Q: What does ML-G0W0 with spin-orbit coupling give for Ba6P3N (R-3)?
A: The estimated bandgap energy is 1.44 eV.

Task: estimate the ML-DFT-HSE06 result for Ca3UN4 (P4/m).
Answer: estimated bandgap energy 2.58 eV